# Predictions of a model fitted to DFT for known or invented materials

Q: What does ML-r2SCAN with HSE06 band edges give for a zirconium dopant on a bismuth site in RbSnBi (Pnma, no. 62) (in the growth that favours it most) (remark: further charges may be stable)?
A: The formation energy with Fermi level in mid gap is 2.7 eV.